{"formula": "Ta₇V₇S₁₅", "sg": "C2/m, no. 12", "xc": "ML-rev-vdW-DF2", "predicted E_g [eV]": 0.00}
{"formula": "Sc₄IrPd₂Sn", "sg": "R3̄m, no. 166", "xc": "ML-r2SCAN", "predicted E_g [eV]": 0.00}
{"formula": "Ca₂Y₄Ni₃Ge₆", "sg": "P4/mbm, no. 127", "xc": "ML-r2SCAN", "predicted E_g [eV]": 0.00}
{"formula": "Ni8Zn3CuSi12", "sg": "P1", "xc": "ML-r2SCAN", "predicted E_g [eV]": 0.00}
{"formula": "LaNi₄Al₆", "sg": "P6̄m2, no. 187", "xc": "ML-r2SCAN", "predicted E_g [eV]": 0.00}
{"formula": "Cu3Sc5Rh8", "sg": "R-3m", "xc": "ML-r2SCAN", "predicted E_g [eV]": 0.00}
{"formula": "LaNF₂", "sg": "Immm, no. 71", "xc": "ML-r²SCANh", "predicted E_g [eV]": 2.74}
{"formula": "GeSiAs", "sg": "R3̄m, no. 166", "xc": "ML-r²SCAN+D4", "predicted E_g [eV]": 0.45}
{"formula": "SrZrAs2Se6", "sg": "I-4", "xc": "ML-r²SCAN+rVV10", "predicted E_g [eV]": 1.26}
{"formula": "Cr₅FeCu₂Sb₇", "sg": "C2/m, no. 12", "xc": "ML-r2SCAN", "predicted E_g [eV]": 0.00}
{"formula": "C₁₆H₁₂N₂O", "sg": "P1, no. 1", "xc": "ML-r²SCAN+rVV10", "predicted E_g [eV]": 2.77}
{"formula": "Ba₉YTaTiO₁₈", "sg": "P4₂nm, no. 102", "xc": "ML-r2SCAN", "predicted E_g [eV]": 2.19}